| Crystal | Symmetry | Case | Functional | Remark | Result |
|---|---|---|---|---|---|
| monoclinic Pb₂O₃(100) on rhombohedral RbPrSe₂(10-14), lattice match 2 | - | - | ML-r²SCAN+rVV10 with HSE06 band edges | 4f levels left out | valence band step from RbPrSe₂ to Pb₂O₃ -1.02 eV |
| Be1 Li1 Mg1 Sc1 Se5 Zn1 | Pm | - | ML-HSEsol | - | E_f -1.32 eV per atom |
| C₉H₆O₈Pb₂ | P-1 | evaluated at temperature T = 300 K | ML-r2SCAN meta-GGA | - | lattice thermal conductivity without isotope scattering 1.05 W/(m·K) |
| Na3Li3As2 | P-3m1 | - | ML-GW (G0W0 from r²SCAN) | - | predicted bandgap 1.72 eV |